# Approximate values from a learned model

Fm-3m TbN(100) on Pm-3m HoRh(111) / ML-r2SCAN+rVV10 (remark: this method failed a lab check) / work of separation W_sep 2.24 J m-2
amorphous Sm0.8Si0.2O1.6/4H-SiC / ML-r2SCAN with hybrid band edges (remark: a learned potential made the glass; this method failed a lab check; 4f levels left out) / CBO (Sm0.8Si0.2O1.6 relative to 4H-SiC) 0.58 eV
WB(001) (I4_1/amd) on MnTe(10-10) (P6_3/mmc) / ML-r2SCAN+rVV10 with HSE06 band edges (remark: this method failed a lab check) / Schottky barrier Φ_n 0.74 eV
Fe2 Ta13 (111) in P4_2/mnm / ML-r2SCAN meta-GGA / surface formation energy 2.82 J m-2
Al1 Ga1 Sr1 in P4/nmm, neutral vacant Al site, in the aluminum-rich limit / ML-r2SCAN meta-GGA / defect formation energy 1.35 eV
amorphous Al54N23La23 oxide / ML-r2SCAN+rVV10 (remark: a learned potential made the glass) / Young modulus 100 GPa
C20H12N2O2 in P-1 / ML-r2SCAN+rVV10 / effective mass of holes 4.9 m₀
As1 Bi1 O1 Sr4 (110) in I4mm / ML-r2SCAN+rVV10 / surface formation energy 0.73 J m-2
Fe4 Mn1 Nb2 P4 in P4_2/mnm / ML-r2SCAN meta-GGA / predicted E_gap 0.00 eV
β-Ga0.75Al1.25O3/β-Al0.25In0.5Ga1.25O3 heterojunction (substrate: β-Al0.5Ga1.5O3(010)) / an ML model of a dielectric-dependent hybrid + spin-orbit coupling (remark: this method failed a lab check) / conduction band offset (β-Al0.25In0.5Ga1.25O3 relative to β-Al1.25Ga0.75O3) -1.69 eV
amorphous NbMgOx (Nb:Mg = 82:18) / ML-r2SCAN with HSE06's shift (remark: a learned potential made the glass; this method failed a lab check) / predicted Tauc band gap 4.24 eV
Nb1 S6 Sn1 V2 in I4mm / ML-r2SCAN meta-GGA / electron-phonon resistivity at 300 K 151 μΩ·cm
Al0.3125Ga0.6875As0.4375P0.5625/In0.75Ga0.25As0.1875P0.8125 heterojunction (substrate: GaAs(001)) / ML-HSE06 + spin-orbit coupling (remark: this method failed a lab check) / valence band offset (Al0.3125Ga0.6875As0.4375P0.5625 relative to In0.75Ga0.25As0.1875P0.8125) -0.10 eV
Mg2 Sb1 Se3 (010) in Pnma / an ML model of the study of adsorption in HSE06+D4 (starting from r2SCAN's structures) / H adsorption energy (HSE06+D4) 0.45 eV
GeS(100) (Pnma)/Al2O3(0001) (R-3c) junction, fit 2 / ML-r2SCAN+rVV10 (remark: this method failed a lab check) / work of separation W_sep 0.67 J m-2
O1 S2 Sc2 in Immm / ML-HSE06 hybrid DFT / ΔH_f -2.60 eV/atom